Neither calculated nor measured, every value below is a machine-learned model's estimate of what the named method would find. Some random noise has been added.

For reference, the ML-r2SCAN relaxed separation work (lower of the values for leaving the impurity on the film or on the substrate) for the Ni(111)/orthorhombic perovskite-type LaInO3(100) stack with Si at 1/3 monolayer coverage between the layers (remark: not checked against measurements) is 1.7 J/m2.
ML-r2SCAN puts the film-substrate work of separation (including relaxation, with the impurity remaining on the surface where it is more stable) for the Cr(110)-on-FeB-type TiB(101) interface carrying an amount of H equivalent to 1/3 ML (remark: not checked against measurements) at 3.3 J/m2.
ML-HSE06 | the Mn_i defect held at the Te3V cluster in silicon | trapping energy (energy released when the neutral cluster binds one more neutral interstitial) | 0.8 eV
Based on ML-r2SCAN, the work of separation (relaxed separated slabs minus the joined interface, per unit area, with the impurity on its preferred side) for the Pd(001)-on-Y2SiO5(-111) (X2 oxyorthosilicate structure) interface carrying S impurities at 1.1e15 cm⁻² (remark: not checked against measurements) is estimated at about 0.14 J/m².
Within the ML-HSE06 approximation, the interstitial binding energy (relative to the existing neutral cluster and a distant neutral interstitial, positive if bound) for the Se3V cluster in silicon after capturing the Ni_i defect takes the value 1.6 eV.
According to ML-HSE06, the binding energy (separated minus paired, all defects neutral) for the 1NN complex of substitutional Re on the Si site with one H atom in place of a host Si atom in Si (Fd-3m) equals 2.15 eV.
Our ML-HSE06 estimate of the neutral complex binding energy for a pair of adjacent defects in bulk hexagonal BN comprising a single Zr interstitial and the Zr_i defect is about 1.71 eV.
Using ML-HSE06, we find that the binding energy for the first-neighbour pair formed by an interstitial Sc atom and an interstitial Cl atom in ZnSe (F-43m) (remark: all defects neutral) is about 3.8 eV.
This section concerns an interstitial Cl atom and vanadium at an interstitial site on neighbouring sites in Si, whose binding energy (neutral pair relative to its separate neutral parts, positive if bound) in ML-HSE06 is 0.4 eV.
If ML-HSE06 is used for an interstitial Na atom in the first coordination shell of one Bi atom in place of a host Ge atom in SiGe (F-43m), the resulting neutral complex binding energy is 0.04 eV.
The predicted defect-pair binding energy (all species neutral, positive for attraction) for a defect pair in BeO with a single Pd interstitial next to an interstitial S atom, using ML-HSE06, is 6.3 eV.
The ML-HSE06 number for the interstitial detachment energy (cost of moving the added interstitial far from the cluster, all species neutral) of the Mn interstitial bound to the vacancy-dopant cluster C4V in silicon is about 1.6 eV.
In ML-HSE06, the total binding energy (neutral cluster relative to all its separate neutral parts, positive if bound) associated with the B2Sb2V complex in Ge (Fd-3m) is about 3.23 eV.
Density functional theory with ML-HSE06 puts the pair stabilization energy (energy saved by combining two neutral defects into a neutral complex) for Ag on the Hf sublattice and Ga substituting for Zr in adjacent positions in the HfZrO4 lattice at 0.3 eV.
